These calculated values have been blurred a little, so none is exact.

Density functional theory with approximate r2SCAN (Ansatz, on VASP's structure, k points: 3, spin orbit: False) puts the change in electron Schottky barrier height for substitutional Sb on Si site 22, coordinated by 7 Ti, 1 Ge and 1 Si, in the amorphous layer at the Ti0.50(Si,Ge)0.50/Si0.5Ge0.5 interface (wide sample 4) at about 0.0 eV.
With approximate r2SCAN (VASP, relaxed), the change in electron Schottky barrier height for B for Ge in plane 2 (site 3, with 1 Ge and 3 Si as neighbours) at a contact of amorphous Ti0.33(Si,Ge)0.67 on Si0.5Ge0.5, sample 1 is about 0.64 eV.
Entry for a substitutional boron impurity at the amorphous-Ni0.50Si0.50-on-Si contact (sample 4, atomic plane 1, Si site 3, first shell of 2 Ni and 3 Si): approximate HSE06 + spin-orbit coupling change in electron Schottky barrier height = about 0.19 eV.
Next is Ga for Si in plane 3 (site 2, with 4 Si as neighbours) at a contact of amorphous Ti0.50Si0.50 on Si, sample 22, where approximate r2SCAN (VASP, relaxed, force limit: 0.01) puts the change in electron Schottky barrier height at 0.54 eV.
With exchange and correlation described by approximate r2SCAN (VASP, relaxed), the change in electron Schottky barrier height for substitutional Ga on Ge site 6 (7 Ti, 1 Ge and 1 Si neighbors) in the amorphous Ti0.50(Si,Ge)0.50 contact film on Si0.5Ge0.5 (sample 4) is -0.1 eV.
For Sb_Si in layer 1 of the a-Ti0.50(Si,Ge)0.50/Si0.5Ge0.5 contact (wide sample 3, site 1, coordination: 1 Ti, 2 Ge, 2 Si), the change in electron Schottky barrier height expected from approximate r2SCAN (VASP, relaxed) is -0.2 eV.
For the change in electron Schottky barrier height for Sn for Si in plane 4 (site 1, with 1 Ge and 3 Si as neighbours) at a contact of amorphous Ti0.33(Si,Ge)0.67 on Si0.5Ge0.5, sample 4, the approximate HSE06 + spin-orbit coupling value is 0.00 eV.
Applied to a substitutional selenium impurity at the amorphous-Ti0.50Si0.50-on-Si contact (sample 14, atomic plane 2, Si site 2, first shell of 2 Ti and 3 Si), approximate r2SCAN (Ansatz, on VASP's structure) gives the change in electron Schottky barrier height as about 0.29 eV.
Note on the As-on-Ge substitutional defect in the amorphous Ti0.50(Si,Ge)0.50 overlayer on Si0.5Ge0.5 (contact sample 7, site 3, neighbouring atoms: 1 Ti and 3 Si): change in electron Schottky barrier height with approximate r2SCAN (VASP, relaxed) is about -0.01 eV.
The change in electron Schottky barrier height obtained with approximate r2SCAN (VASP, unrelaxed) for substitutional As on Ge site 6 of plane 4, with 2 Ge and 2 Si nearest neighbors, in wide sample 6 of an amorphous Ti0.50(Si,Ge)0.50 contact to Si0.5Ge0.5 is -0.48 eV.
[approximate r2SCAN (VASP, unrelaxed)] The change in electron Schottky barrier height for substitutional S on Ge site 8 of plane 5, with 1 Ge and 3 Si nearest neighbors, in wide sample 3 of an amorphous Ti0.50(Si,Ge)0.50 contact to Si0.5Ge0.5 is -0.6 eV.
The predicted change in electron Schottky barrier height for a-Ti0.50Si0.50/Si contact sample #3 with Si-site C in the film (site #2, neighbors 4 × Ti, 4 × Si), using approximate r2SCAN (Ansatz, unrelaxed), is 0.0 eV.
If approximate r2SCAN (VASP, relaxed) is used for Ga for Si in the film (site 14, with 6 Ti and 2 Si as neighbours) at a contact of amorphous Ti0.33Si0.67 on Si, sample 4, the resulting change in electron Schottky barrier height is about 0.07 eV.
Our approximate r2SCAN (VASP, relaxed) estimate of the change in electron Schottky barrier height for a-Ti0.50Ge0.50/Ge (contact sample 1, dopant: Se_Ge, plane 4, site 1, NN: 4 Ge) is about -0.75 eV.
